Estimated by a model fitted to DFT

tetragonal SrHCl(001) with a tetragonal CuAl2(110) overlayer; ML-estimated r2SCAN+rVV10 (remark: this method failed a lab check: work of separation); work of separation: 0.34 J/m²
SiO2(001) (P4_12_12) with a monoclinic BiVO4(010) overlayer; ML-estimated r2SCAN+rVV10; work of separation: 2.36 J/m²
P4/mmm TiAlN2(001) [rock salt (100)] on P-421c Pd4S(110); ML-estimated r2SCAN+rVV10; work of separation: 3.19 J/m²
orthorhombic P(010) with a rhombohedral Ni3S2(01-12) overlayer; ML-estimated r2SCAN+rVV10 (remark: this method failed a lab check: work of separation); work of separation: 2 J/m²
R-3m Ba3Nb2O8(0001) on Pmc21 InGaN2(100) [wurtzite (11-20)]; ML-estimated r2SCAN+rVV10; work of separation: 0.77 J/m²
rock-salt MgO(100) with a PbFCl-type LaSF(101) overlayer; ML-estimated r2SCAN+rVV10; work of separation: 0.5 J/m²
tetragonal Cu2ZnGeSe4(101) with an orthorhombic IrSi(101) overlayer; ML-estimated r2SCAN+rVV10 (remark: this method failed a lab check: work of separation); work of separation: 1.38 J/m²
Fm-3m TaN(100) on P63/mmc Nb2AlC(0001); ML-estimated r2SCAN+rVV10; work of separation: 3.88 J/m²
Co(0001) on W-ended WC(0001) (tungsten carbide structure); ML-estimated r2SCAN+rVV10 (remark: this method has passed no lab check, and failed one on pairs that react); work of separation: 5.42 J/m²
monoclinic Nb2Se3(10-1) with a hexagonal WC(10-10) overlayer; ML-estimated r2SCAN+rVV10; work of separation: 0.91 J/m²
Im-3m W(100) on P63/mmc Tb(0001); ML-estimated r2SCAN+rVV10; work of separation: 4.17 J/m²
cubic PbS(111) with a tetragonal Ni2B(110) overlayer; ML-estimated r2SCAN+rVV10 (remark: this method failed a lab check: work of separation); work of separation: 2.17 J/m²
spinel MgIn2S4(100) with an orthorhombic Bi2SiO5(100) overlayer; ML-estimated r2SCAN+rVV10; work of separation: 1.24 J/m²
P63/mmc Ta2GaC(0001) on F-43m AgI(111)B; ML-estimated r2SCAN+rVV10 (remark: this method failed a lab check: work of separation); work of separation: 2.11 J/m²
P6/mmm HfB2(11-20) on P-1 HfZrO4(001) [baddeleyite (001)]; ML-estimated r2SCAN+rVV10 (remark: this method failed a lab check: work of separation); work of separation: 2.2 J/m²
hexagonal MgTe(10-10) with a cubic KCl(100) overlayer; ML-estimated r2SCAN+rVV10; work of separation: 0.35 J/m²
F-43m GaSb(111)B on I4/mcm TlInTe2(100); ML-estimated r2SCAN+rVV10; work of separation: 0.39 J/m²
P-3m1 Sb2Te(0001) on Pnma Co2Si(001); ML-estimated r2SCAN+rVV10; work of separation: 1.69 J/m²
cubic CaO(100) with a cubic TiIr3(100) overlayer; ML-estimated r2SCAN+rVV10 (remark: this method failed a lab check: work of separation); work of separation: 1.06 J/m²
tetragonal CdZnTe2(001) [zincblende (100)] with a MAX-phase Ti2GaN(0001) overlayer; ML-estimated r2SCAN+rVV10 (remark: this method failed a lab check: work of separation); work of separation: 2.26 J/m²
orthorhombic TiSi(001) with a B2 HoRh(111) overlayer; ML-estimated r2SCAN+rVV10; work of separation: 3.37 J/m²
cubic NbC(100) with a rhombohedral Y2C(10-14) overlayer; ML-estimated r2SCAN+rVV10; work of separation: 2.29 J/m²
α-V3S(101) with a hexagonal Zr(10-10) overlayer; ML-estimated r2SCAN+rVV10; work of separation: 3.74 J/m²
cubic AuZn(100) with a tetragonal Ti4O5(001) overlayer; ML-estimated r2SCAN+rVV10; work of separation: 1.81 J/m²
tetragonal CuAlSe2(110) with an orthorhombic Rb2PtS2(013) overlayer; ML-estimated r2SCAN+rVV10; work of separation: 0.62 J/m²
monoclinic ZrSe3(101) with an α-SrTa2O6(100) overlayer; ML-estimated r2SCAN+rVV10; work of separation: 0.41 J/m²
tetragonal SnO2(101) with a rhombohedral Ba2NF(10-14) overlayer; ML-estimated r2SCAN+rVV10; work of separation: 1.45 J/m²
Fd-3m ZrW2(110) on I4mm BaSrTi2O6(100) [perovskite (110)]; ML-estimated r2SCAN+rVV10 (remark: this method failed a lab check: work of separation); work of separation: 2.71 J/m²
cubic ZnSe(110) with a bcc Cr(100) overlayer; ML-estimated r2SCAN+rVV10 (remark: this method failed a lab check: work of separation); work of separation: 1.36 J/m²
tetragonal ZrO2(001) with a trigonal CaSb2O6(10-12) overlayer; ML-estimated r2SCAN+rVV10; work of separation: 1.75 J/m²
cubic GaSb(100) with a cubic BaSnO3(100) overlayer; ML-estimated r2SCAN+rVV10; work of separation: 1.71 J/m²
tetragonal Bi2O2Te(112) with a trigonal Zr5Te6(10-10) overlayer; ML-estimated r2SCAN+rVV10 (remark: this method failed a lab check: work of separation); work of separation: 0.91 J/m²